formula, space group, functional, electron effective mass [m_e]
CoOs(AgH3)6(SCAg)6, P-1, ML-r2SCAN+rVV10, 2.38
Eu2TiO7C, No. 2, ML-r²SCAN, 24.1
TeTa2O6, No. 26, ML-r2SCAN+rVV10, 1.08
Tl2EuBa3F10, No. 17, ML-r2SCAN+rVV10, 0.75
Sc2Mn2S5, No. 8, ML-r2SCAN+rVV10, 1.02
MoIn2O5, No. 15, ML-r2SCAN+U, 1.72
Sn2LiSr9B3P12, No. 15, ML-r2SCAN+rVV10, 0.96
PdNaAsO6, No. 163, ML-r²SCAN, 5.6
YGa4N5, Pmn21, ML-r²SCAN, 0.231
ZnPt3Sb4Se14, No. 122, ML-r²SCAN, 0.65
Al3O7P, No. 5, ML-r²SCAN, 0.49
CuFeRh4O8, F-43m, ML-r2SCAN+U, 5.2